Machine-learning estimates, not calculations

Q: What does estimated hybrid DFT (HSE06) give for a pair made of an interstitial vanadium atom and an antimony substitutional in silicon (Si)?
A: The binding energy of the complex (neutral pair from neutral constituents, positive = bound) is 0.34 eV.

Q: What does ML-estimated hybrid DFT (HSE06) give for Se on O's site next to interstitial N in beta-Ga2O3 in C2/m?
A: The binding energy of the complex (Se_O[2+] + N_i[+] -> (Se_O-N_i)[3+], positive = bound) is -0.18 eV.

Q: What does estimated hybrid DFT (HSE06) give for Mg on In's site next to interstitial Li in bixbyite In2O3 in Ia-3?
A: The binding energy of the complex (Mg_In[0] + Li_i[+] -> (Mg_In-Li_i)[+], positive = bound) is 0.25 eV.

Task: estimate the ML-predicted hybrid DFT (HSE06) result for the (C_i + Ga_Si) complex in zinc-blende SiGe (an ordered alloy) (remark: shallow levels aren't counted).
Answer: (−/0) acceptor level below the conduction band 0.6 eV

Q: What does ML-estimated hybrid DFT (HSE06) give for the (Cl_i + Mg_In) complex in indium phosphide (InP) (remark: shallow levels aren't counted)?
A: The (2−/0) transition level above the valence band is 1.24 eV.

Task: estimate the ML-predicted hybrid DFT (HSE06) result for Cu on Ga's site next to interstitial H in zinc-blende GaSb in F-43m.
Answer: binding energy of the complex (neutral pair from neutral constituents, positive = bound) 1.41 eV

Q: What does ML-hybrid DFT (HSE06) give for the (O_i + I_N) complex in h-boron nitride in #194?
A: The binding energy of the complex (neutral pair from neutral constituents, positive = bound) is 4.63 eV.

Task: estimate the estimated DFT (r2SCAN) result for interstitial arsenic (As_i) diffusion in beryllium oxide (BeO) in #186 (wurtzite, +3 charge state).
Answer: migration barrier 2.1 eV

Q: What does ML-hybrid DFT (HSE06) give for the (Be_i + Si_Hf) complex in monoclinic hafnium oxide?
A: The binding energy of the complex (Fermi level at the host's own trapped hole's level, positive = bound) is 0.63 eV.

Q: What does surrogate hybrid DFT (HSE06) give for O on C's site next to interstitial Ni in 3C-SiC in F-43m?
A: The binding energy of the complex (O_C[0] + Ni_i[0] -> (O_C-Ni_i)[0], positive = bound) is 1.05 eV.

Task: estimate the ML-estimated hybrid DFT (HSE06) result for Ag on Zr's site next to Sc on Hf's site in HfZrO4 in Pc (an ordered alloy).
Answer: binding energy of the complex (Ag_Zr[0] + Sc_Hf[−] -> (Ag_Zr-Sc_Hf)[−], positive = bound) 0.54 eV

Task: estimate the ML-hybrid DFT (HSE06) result for Lu on Ge's site next to Si on O's site in rutile GeO2 in P42/mnm (remark: shallow levels aren't counted).
Answer: (0/+) donor level above the valence band 2.56 eV

Task: estimate the estimated hybrid DFT (HSE06) result for Ba on Si's site next to Ti on Si's site in Si2N2O in Cmc21.
Answer: binding energy of the complex (neutral pair from neutral constituents, positive = bound) 0.93 eV

Q: What does ML-estimated DFT (r2SCAN) give for interstitial beryllium (Be_i) diffusion in zinc telluride (ZnTe) (+2 charge state)?
A: The migration barrier is 0.55 eV.

Q: What does ML-estimated hybrid DFT (HSE06) give for the (Cl_Se + Be_W) complex in 2H-tungsten diselenide in #194?
A: The binding energy of the complex (Be_W[−] + Cl_Se[+] -> (Be_W-Cl_Se)[0], positive = bound) is 1.32 eV.

Task: estimate the ML-hybrid DFT (HSE06) result for the (N_O + Hf_Zn) complex in zinc oxide (ZnO).
Answer: binding energy of the complex (Hf_Zn[2+] + N_O[−] -> (Hf_Zn-N_O)[+], positive = bound) 1.45 eV